Surrogate-model predictions

{"formula": "Y (0001)/CaZrO₃ (001) (orthorhombic perovskite type) stack", "xc": "ML-estimated r²SCAN+rVV10", "remark": "this method failed a lab check: a work of adhesion's change between two substrates", "work of separation [J/m²]": 1.79}
{"formula": "AgMg (110)/ZnGa₂O₄ (001) (spinel type) stack", "xc": "ML-estimated r²SCAN+rVV10", "remark": "this method failed a lab check: a work of adhesion's change between two substrates", "work of separation [J/m²]": 1.28}
{"formula": "trigonal SiO₂ (10-10)/GaPO₄ (0001) junction", "xc": "ML-estimated r²SCAN+rVV10", "work of separation [J/m²]": 2.38}
{"formula": "Mg₃Nb₆O₁₁ (0001)/Cu₂O (111) junction", "xc": "ML-estimated r²SCAN+rVV10", "work of separation [J/m²]": 1.58}
{"formula": "B₁₃C₂ (01-12)/VIr₃ (100) junction", "xc": "ML-estimated r²SCAN+rVV10", "work of separation [J/m²]": 5.92}
{"formula": "I41/amd Mo2N(001) on Cmcm TaB(001)", "xc": "ML-estimated r²SCAN+rVV10", "work of separation [J/m²]": 4.4}
{"formula": "MgPd (111)/ZrH₂ (101) junction", "xc": "ML-estimated r²SCAN+rVV10", "work of separation [J/m²]": 2.26}
{"formula": "NdPt₂ (110)/K₃OI (100) junction", "xc": "ML-estimated r²SCAN+rVV10", "remark": "this method failed a lab check: work of separation", "work of separation [J/m²]": 1.52}